Estimated by a model fitted to DFT

| Crystal | Functional | Remark | Work of separation [J/m²] |
|---|---|---|---|
| cubic silver(100)/tetragonal copper indium diselenide (101) stack | surrogate r2SCAN+rVV10 | this method failed a lab check: work of separation | 1.09 |
| orthorhombic platinum silicide (100)/orthorhombic beryllium silicon nitride (100) stack | surrogate r2SCAN+rVV10 | this method failed a lab check: work of separation | 2.56 |